Values estimated by a neural network for real and hypothetical materials (not simulated directly).

[ML-HSE06 + SOC] interface of Ge with Al₀.₂₅Ga₀.₇₅As₀.₈₁₂₅Sb₀.₁₈₇₅ on a (110) GaAs substrate (remark: this method failed a lab check): hole barrier from the first layer into the second = 0.4 eV
[ML-r2SCAN+rVV10] Ag₂ThBr₈ [C2/m] (remark: without LO-TO splitting): top optical phonon = 228 cm⁻¹
[ML-r²SCAN] Na₂Pb(BO₃)₂ [R3̄]: shear modulus = 37 GPa
[ML-r2SCAN+rVV10] Bi₃LaS₆ [R3̄] (remark: without LO-TO splitting): top optical phonon = 311 cm⁻¹
[ML-HSE] SrLaCuTe3 [Cmcm]: predicted band gap = 1.4 eV
[ML-r²SCAN] Si₀.₉₂Ta₀.₀₈O₁.₄₀₉N₀.₄₂₁ glass (remark: a learned potential made the glass): predicted gap with tail states = 2.7 eV
[ML-r²SCAN] Mg₆GeAsN₂ [Fm3̄m]: shear modulus = 53 GPa
[ML-r²SCAN] Mo₇₆Ti₁₃Ta₁₁ glass (remark: a learned potential made the glass): density = 10.0 g/cm³
[ML-r²SCAN] La₁₂In₄FeCo [I4/mmm]: resistivity at 300 K = 180 μΩ cm
[ML-r2SCAN with HSE06's shift] amorphous As39Ge16Se37S8 (remark: a learned potential made the glass; this method failed a lab check): predicted Tauc gap = 1.4 eV
[ML-r2SCAN+rVV10] cubic LaSe(100) on top of L12 VRh₃(111) (remark: this method failed a lab check): work of separation = 2.4 J/m²
[ML-r2SCAN+rVV10] As₁₈Te₆₆Se₁₀S₆ glass (remark: a learned potential made the glass): formation energy = 0.1 eV/atom
[an ML model of the study of a defect (r2SCAN, against HSE06's band edges, with one trapped carrier's self-interaction removed)] Ba₂Sr₂O(O₂)₃ [P4/mmm], rubidium atom occupying an oxygen lattice site (remark: further charges may be stable): defect's formation energy in mid-gap, under the growth that favours it = 2.4 eV
[ML-r²SCAN] SrSc3As3 [Cmcm]: shear modulus = 38 GPa
[ML-r2SCAN with hybrid band edges] amorphous Ga₂Ti₂O₇ on top of InGaAs₂ (remark: a learned potential made the glass; this method failed a lab check): electron barrier = 1.8 eV
[ML-r²SCAN] Ba16Ti5Sn7N4O34 [C2/m]: static permittivity = 28
[ML-r2SCAN+rVV10] Ti₂VSe₆ [C2/m]: predicted band gap = 0.0 eV
[ML-r2SCAN on a learned potential's paths] Dy₃PaNi₄B₁₆ [I4̄m2], vacancy-mediated nickel self-diffusion, path: the easiest: migration barrier = 2.8 eV
[ML-r²SCAN] K₂BaTa₂Ge₄O₁₅ [C2/c], (101̄) facet, from the bulk band edges: ionization potential = 7.3 eV
[ML-r²SCAN] amorphous SiO₂/HfO₂ gate stack with 50% Ba–50% Sr oxide dipole layer (remark: a learned potential made the glass; this method failed a lab check; the HfO2 is largely crystalline): threshold shift = -1.29 V
[ML-r²SCAN] BaSrPdO₃ [C2/m]: electronic permittivity = 5.4
[ML-r²SCAN] CrGa4C4 [P63/mmc]: predicted band gap = 0.0 eV
[ML-r2SCAN+rVV10 with HSE06 band edges] Pb(111)/CdF₂(110) (fluorite structure) interface: electron barrier = 0.5 eV
[ML-r²SCAN] Cr2Te14Mo4Au3 [Imm2]: plasma frequency = 1.1 eV